# Values estimated by a neural network for known or invented materials

## Be4SiN4 (P63mc)
ML-r²SCAN results
mean electron effective mass: 0.50 electron masses

## ReMo–amorphous Al2O3 interface
ML-r²SCAN results
remark: a learned potential made the glass; this method failed a lab check
effective work function: 4.03 eV